Task: estimate the ML-r2SCAN+U+rVV10 result for monoclinic Cu$_5$Fe$_5$O$_{10}$N$_2$ in P2/m.
Answer: bulk modulus B$_0$ 143 GPa

Task: estimate the ML-DFT (r2SCAN) result for melt-quenched amorphous Zr$_{0.58}$Ba$_{0.42}$O$_x$N$_y$ (N/(N+O) = 0.3) (remark: a learned potential made the glass).
Answer: static dielectric constant 19.4

Q: What does ML-hybrid DFT (HSE06) give for tetragonal Na$_3$BeF$_5$ in I4/mcm?
A: The predicted E$_{gap}$ is 8.73 eV.

Q: What does ML-DFT (r2SCAN) give for RaZrO3 in Imma?
A: The high-frequency dielectric constant ε$_∞$ (r2SCAN) is 4.58.

Task: estimate the ML-DFT (r2SCAN) result for rhombohedral Zr$_3$Al$_6$ZnGaPt$_3$ in R3m.
Answer: bulk modulus B$_0$ 138 GPa

Task: estimate the ML-r2SCAN+rVV10 with HSE06 band edges result for monolayer GaSe on Sn(100) (remark: this method failed a lab check).
Answer: Schottky barrier Φ$_n$ 0.86 eV

Task: estimate the ML-r2SCAN with HSE06 band edges result for ScRh on diamond(111) (remark: this method failed a lab check).
Answer: Schottky barrier Φ$_n$ 4.11 eV

Task: estimate the ML-DFT (r2SCAN) result for a tetragonal MnCu$_5$Sb(113) slab in P4/mmm.
Answer: surface formation energy 1.13 J/m2

Q: What does ML-DFT (r2SCAN) give for melt-quenched amorphous La$_{0.51}$Si$_{0.44}$Y$_{0.05}$O$_x$N$_y$ (N/(N+O) = 0.17) (remark: a learned potential made the glass)?
A: The predicted band gap including tail states is 3.51 eV.

Task: estimate the ML-DFT (r2SCAN) result for orthorhombic Cu$_3$AsSe$_2$S$_2$ in Fmm2 (remark: without LO-TO splitting).
Answer: highest optical phonon frequency at Γ 307 1/cm

Task: estimate the ML-r2SCAN+U result for In2PaVO8 in I-4m2.
Answer: hole effective mass 2.29 m_0

Task: estimate the ML-r2SCAN+U result for monoclinic MgUGe$_2$O$_6$ in Pc.
Answer: bulk modulus B$_0$ 55 GPa

Q: What does ML-r2SCAN+rVV10 give for Pb(111)/IrSi(010) (remark: this method failed a lab check)?
A: The interfacial cleavage energy is 1.83 J/m2.

Task: estimate the ML-DFT (r2SCAN) result for tetragonal Nb$_8$Fe$_6$BSb$_2$P$_2$ in I4/mmm.
Answer: formation energy per atom -0.40 eV/atom

Task: estimate the ML-r2SCAN+D3 result for amorphous Si11S89 (remark: a learned potential made the glass).
Answer: predicted band gap excluding tail states 2.63 eV

Task: estimate the ML-DFT (r2SCAN) result for monoclinic YAg$_2$SbSe$_4$ in P2/m (remark: without LO-TO splitting).
Answer: highest optical phonon frequency at Γ 185 1/cm

Q: What does ML-r2SCAN+rVV10 give for orthorhombic BaCdSe$_2$ in Pmc2$_1$ (temperature: 300)?
A: The mean κ$_{lat}$ at 300 K with no phonon–isotope scattering (r2SCAN phonon BTE) is 1.18 W/(m·K).

Task: estimate the ML-HSE06+SOC result for Al0.0625Ga0.9375As0.9375Sb0.0625/Si0.59375Ge0.40625 on Ge(110) (remark: this method failed a lab check).
Answer: hole barrier from Al$_{0.0625}$Ga$_{0.9375}$As$_{0.9375}$Sb$_{0.0625}$ into Si$_{0.59375}$Ge$_{0.40625}$ -0.11 eV

Task: estimate the ML-r2SCAN+rVV10 result for orthorhombic C$_8$N$_4$S$_3$ in Pmmn.
Answer: hole effective mass 2.43 m_0

Task: estimate the ML-r2SCAN with HSE06 band edges result for Sr$_{\mathrm{Cu}}$ in hexagonal SrCuP in P6$_3$/mmc (remark: further charges may be stable).
Answer: (+1/0) donor level above the valence band 0.50 eV

Task: estimate the ML-DFT (r2SCAN) result for orthorhombic BaAu$_3$GaS$_4$ in Pnna.
Answer: electronic dielectric constant 6.31

Q: What does ML-DFT (r2SCAN) give for monoclinic V$_3$Se$_2$S$_2$ in C2/m?
A: The formation energy per atom is -1.17 eV/atom.

Q: What does ML-r2SCAN+rVV10 with HSE06 band edges give for single-layer PbI$_2$ supported on Ru(10$\bar{1}$0) (remark: this method failed a lab check)?
A: The Schottky barrier Φ$_n$ is 0.20 eV.

Task: estimate the ML-DFT (r2SCAN) result for RhSc on amorphous HfSiO4 with 4.5 O/nm² between them (remark: a learned potential made the glass).
Answer: work of separation with slabs frozen at the interface geometry 2.73 J/m2